# Estimates from a network trained on simulations for known or invented materials (not simulated directly)

* Cs2HgSiTe4 (space group I-42m): ML-r²SCAN+rVV10 shifted to the HSE06 gap direct absorption edge (α = 10 μm⁻¹) 2.48 eV
* Gd2HgO4 (space group P-3m1): ML-r²SCAN+rVV10 shifted to the HSE06 gap direct absorption edge (α = 10 μm⁻¹) 4.75 eV
* C11K9NO2Se (space group P-1): ML-r²SCAN+rVV10 shifted to the HSE06 gap direct absorption edge (α = 10 μm⁻¹) 3.65 eV
* Zn(NO3)2 (space group Pmn21): ML-r²SCAN shifted to the HSE06 gap direct absorption edge (α = 10 μm⁻¹) 5.83 eV